formula & symmetry & theory & predicted direct band gap [eV] \\
\hline
InScTl2I6 & R3 & ML-HSE06 & 2.41 \\
CeK2I4Br2 & C2/m & ML-HSE06 & 1.93 \\
PbCaSe2 & Imma & ML-HSE06 & 1.81 \\
C2H2ClN3 & Pca21 & ML-HSE06 & 6.07 \\